Machine-learning estimates, not calculations

Ni<sub>3</sub>Sn<sub>4</sub>(001) on a tetragonal BaTiO<sub>3</sub>(100) substrate by estimated r2SCAN+rVV10 (remark: this method failed a lab check: work of separation) -> work of separation 1.37 J/m²
Ce(111) on Y2Si2O7(111) (thortveitite structure) by estimated r2SCAN+rVV10 (remark: this method failed a lab check: a work of adhesion's change between two substrates) -> work of separation 1.51 J/m²
cubic La(110) on a W<sub>2</sub>C(010) substrate by estimated r2SCAN+rVV10 -> work of separation 3.91 J/m²
InTe(111) on a MgAu(111) substrate by estimated r2SCAN+rVV10 -> work of separation 1.35 J/m²
NbGa<sub>3</sub>(101) on a hexagonal Co(0001) substrate by estimated r2SCAN+rVV10 -> work of separation 3.37 J/m²
K<sub>3</sub>As(10-10) on a Ba<sub>3</sub>As<sub>2</sub>O<sub>8</sub>(0001) substrate by estimated r2SCAN+rVV10 -> work of separation 0.82 J/m²
YbSi<sub>2</sub>(11-20) on a Ca<sub>5</sub>P<sub>3</sub>O<sub>12</sub>F(11-20) substrate by estimated r2SCAN+rVV10 (remark: this method failed a lab check: work of separation) -> work of separation 0.96 J/m²
trigonal La<sub>2</sub>O<sub>3</sub>(01-11) on a Na<sub>2</sub>PtO<sub>2</sub>(011) substrate by estimated r2SCAN+rVV10 -> work of separation 0.57 J/m²
ZrSi(010) on a ZnGeN<sub>2</sub>(100) substrate by estimated r2SCAN+rVV10 (remark: this method failed a lab check: work of separation) -> work of separation 2.27 J/m²
Pt(100) on a ScRh<sub>3</sub>(100) substrate by estimated r2SCAN+rVV10 -> work of separation 5.63 J/m²
Pnma ZrGe(110) on P4/mmm FePd(001) by estimated r2SCAN+rVV10 -> work of separation 3.28 J/m²
Fd-3m ScNi2(111) on P6/mmm TiB2(0001) by estimated r2SCAN+rVV10 -> work of separation 5.4 J/m²
YB<sub>12</sub>(110) on an AlInAs<sub>2</sub>(100) [zincblende (110)] substrate by estimated r2SCAN+rVV10 (remark: this method failed a lab check: work of separation) -> work of separation 1.92 J/m²
MgPd(111) on an YCo<sub>5</sub>(10-10) substrate by estimated r2SCAN+rVV10 -> work of separation 3.22 J/m²
P63/mmc Tc(0001) on Cmcm ZrTe5(010) by estimated r2SCAN+rVV10 -> work of separation 1.42 J/m²
Ir<sub>2</sub>P(111) on a Ge<sub>2</sub>Sb<sub>2</sub>Te<sub>5</sub>(0001) substrate by estimated r2SCAN+rVV10 (remark: this method failed a lab check: work of separation) -> work of separation 1.24 J/m²
La<sub>4</sub>Ti<sub>3</sub>O<sub>12</sub>(01-12) on a SiS<sub>2</sub>(100) substrate by estimated r2SCAN+rVV10 -> work of separation 0.24 J/m²
ScAuSn(100) on a Na<sub>2</sub>HgO<sub>2</sub>(001) substrate by estimated r2SCAN+rVV10 -> work of separation 1.48 J/m²
interface between Rh(111) and Sr-ended SrVO<sub>3</sub>(001) (cubic perovskite structure) by estimated r2SCAN+rVV10 (remark: this method has passed no lab check, and failed one on pairs that react) -> work of separation 1.31 J/m²
Co<sub>2</sub>FeAl(100) on a Ru<sub>5</sub>Si<sub>3</sub>(100) substrate by estimated r2SCAN+rVV10 -> work of separation 4.31 J/m²
CuAl<sub>2</sub>(211) on a CuGaO<sub>2</sub>(01-12) substrate by estimated r2SCAN+rVV10 (remark: this method failed a lab check: work of separation) -> work of separation 1.27 J/m²
Pm-3m SrMg(111) on Fm-3m CaF2(111) by estimated r2SCAN+rVV10 (remark: this method failed a lab check: work of separation) -> work of separation 0.58 J/m²
YCu<sub>5</sub>(0001) on an Ag<sub>3</sub>Sn(001) substrate by estimated r2SCAN+rVV10 -> work of separation 2.56 J/m²
Ag<sub>3</sub>AsS<sub>4</sub>(010) on a La<sub>3</sub>TaO<sub>7</sub>(110) substrate by estimated r2SCAN+rVV10 -> work of separation 0.78 J/m²
Co<sub>2</sub>MnAl(100) on a Ru<sub>5</sub>Si<sub>3</sub>(100) substrate by estimated r2SCAN+rVV10 -> work of separation 4.65 J/m²
NbIr(100) on a Mo<sub>3</sub>B<sub>2</sub>(110) substrate by estimated r2SCAN+rVV10 -> work of separation 5.58 J/m²
Li(110) on WSi2(001) (molybdenum disilicide structure) by estimated r2SCAN+rVV10 (remark: this method has passed no lab check, and failed one on pairs that react) -> work of separation 2.39 J/m²
P3121 Te(10-10) on I41/a NbO2(100) by estimated r2SCAN+rVV10 -> work of separation 0.47 J/m²
hexagonal NbN(10-10) on a LaCuOSe(102) substrate by estimated r2SCAN+rVV10 (remark: this method failed a lab check: work of separation) -> work of separation 1.11 J/m²
V<sub>5</sub>Si<sub>3</sub>(110) on a GaAs(110) substrate by estimated r2SCAN+rVV10 (remark: this method failed a lab check: work of separation) -> work of separation 2.58 J/m²
SnSb<sub>2</sub>Te<sub>4</sub>(0001) on a Ba<sub>3</sub>As<sub>2</sub>O<sub>8</sub>(01-12) substrate by estimated r2SCAN+rVV10 -> work of separation 0.32 J/m²
wurtzite CuI(10-10) on a ZnAl<sub>2</sub>S<sub>4</sub>(111) substrate by estimated r2SCAN+rVV10 -> work of separation 0.74 J/m²